# Approximate values from a learned model for materials that may not exist

With ML-DFT (r2SCAN), we obtain for Y3PtGa3 in C2/m a bulk resistivity times mean free path along the axis where the product is largest of 55 ×10⁻¹⁶ Ω m².
With ML-r2SCAN+rVV10 with HSE06 band edges, we obtain for CoAsS(010) on a Cu2CdSiSe4(110) substrate a conduction band offset of the film with respect to the substrate of -0.08 eV.